Estimates, from a fitted model

ML-estimated volume per atom [Å³]:
ZnNp₆H₄SBr₂N₂ | 17.78
U₅K₄Br₂O₁₆ (P2₁/c) | 18.33
Cu₅NpIn₂ | 16.14
ThO₃B | 12.78
LiLaU₂O₈ | 13.88
U3S16Pb5 | 24.4
K₅.₈Na₀.₂U₂Mo₄O₂₁ | 17.44
MnNpH₆O₃F₆ | 10.37